{"formula": "amorphous Ga0.87Te0.07Sb0.06", "xc": "ML-r²SCAN+D3", "remark": "a learned potential made the glass", "energy of formation [eV/atom]": -0.40}